These calculated values have been blurred a little, so none is exact

Q: What does approximate HSE06 give for Sr$_{\mathrm{Hf}}$–Y$_{\mathrm{Hf}}$ in m-hafnium oxide (remark: the host may rearrange around Sr_Hf–Y_Hf(-1); the host may rearrange around Sr_Hf(0))?
A: The E$_{b}$ (Sr$_{\mathrm{Hf}}$ (q = 0) + Y$_{\mathrm{Hf}}$ (q = -1) ⇌ (Sr$_{\mathrm{Hf}}$-Y$_{\mathrm{Hf}}$) (q = -1), positive means attraction) is 0.61 eV.

Q: What does approximate HSE06 give for Si on Al's site next to a vacancy of O in θ-Al2O3 [C2/m]?
A: The E$_{b}$ (Si$_{\mathrm{Al}}$ (q = -1) + V$_{\mathrm{O}}$ (q = 0) ⇌ (Si$_{\mathrm{Al}}$-V$_{\mathrm{O}}$) (q = -1), positive means attraction) is 1.38 eV.

Q: What does approximate HSE06 give for Ti on Si's site next to interstitial N in 4H-SiC [P63mc] (remark: Ti_Si–N_i can rearrange into a lower defect; N_i can rearrange into a lower defect)?
A: The E$_{b}$ (Ti$_{\mathrm{Si}}$ (q = 0) + N$_{\mathrm{i}}$ (q = -1) ⇌ (Ti$_{\mathrm{Si}}$-N$_{\mathrm{i}}$) (q = -1), positive means attraction) is 1.88 eV.

Q: What does approximate HSE06 give for Zn$_{\mathrm{Ga}}$–Ga$_{\mathrm{i}}$ in wurtzite gallium nitride [P6$_{3}$mc, no. 186] (remark: Zn_Ga–Ga_i(0) has rearranged away from the named sites)?
A: The E$_{b}$ (Zn$_{\mathrm{Ga}}$ (q = -1) + Ga$_{\mathrm{i}}$ (q = +1) ⇌ (Zn$_{\mathrm{Ga}}$-Ga$_{\mathrm{i}}$) (q = 0), positive means attraction) is 1.19 eV.

Task: estimate the approximate HSE06 result for N on O's site next to interstitial F in monoclinic ZrO2 [P21/c] (remark: N_O–F_i(+4) can rearrange into a lower defect; the host may rearrange around N_O–F_i(+4); N_O–F_i can rearrange into a lower defect; the host may rearrange around F_i(0); F_i can rearrange into a lower defect).
Answer: E$_{b}$ (N$_{\mathrm{O}}$ (q = +4) + F$_{\mathrm{i}}$ (q = 0) ⇌ (N$_{\mathrm{O}}$-F$_{\mathrm{i}}$) (q = +4), positive means attraction) 1.81 eV